Machine-learning estimates, not calculations

- Ta4AlC3 (0001) on top of TaSi2 (0001): estimated r2SCAN+rVV10 work of separation per unit area 5.01 J/m2
- C2/c Ba2ZnO3(010) on Cmc21 Ge2ON2(110): estimated r2SCAN+rVV10 work of separation per unit area 1.31 J/m2
- fcc Co (110) on top of NbP (001): estimated r2SCAN+rVV10 work of separation per unit area 4.17 J/m2
- BaPd (010) on top of NiSi2 (110): estimated r2SCAN+rVV10 work of separation per unit area 1.26 J/m2
- Pt (001) in contact with Sr-terminated orthorhombic perovskite-type SrHfO3 (010): estimated r2SCAN+rVV10 (remark: this method failed a lab check: a work of adhesion's change between two substrates) interface separation energy 1.5 J/m2
- Cs2HgO2 (001) on top of ZnTe (100): estimated r2SCAN+rVV10 work of separation per unit area 0.46 J/m2
- IrO2 (101) on top of cubic ZnS (110): estimated r2SCAN+rVV10 (remark: this method failed a lab check: work of separation) work of separation per unit area 0.91 J/m2
- Sr(111) on LaGaO3(100) (orthorhombic perovskite structure): estimated r2SCAN+rVV10 (remark: this method failed a lab check: a work of adhesion's change between two substrates) interface separation energy 1.87 J/m2
- Imma BaAg2(011) on Im-3m Ta(110): estimated r2SCAN+rVV10 work of separation per unit area 1.9 J/m2
- Fm-3m NiSi2(110) on Fm-3m PtIn2(110): estimated r2SCAN+rVV10 work of separation per unit area 1.93 J/m2
- PdGe (011) on top of Y3Ge5 (011): estimated r2SCAN+rVV10 work of separation per unit area 1.73 J/m2
- Na3AgO2 (110) on top of BaSnO3 (110): estimated r2SCAN+rVV10 work of separation per unit area 1.32 J/m2